Neural-network predictions for known or invented materials:

## CdAlSbTe in R3m, titanium dopant on an aluminum site (Ti_Al)
ML-DFT-HSE06 results
remark: further charges may be stable
(0/-1) acceptor level above the valence band: 1.15 eV

## SrMg₂As₂F₁₆ in Pm, fluorine-site vacancy (V_F)
ML-r2SCAN with HSE06 band edges results
remark: further charges may be stable
(0/-1) acceptor level above the valence band: 5.18 eV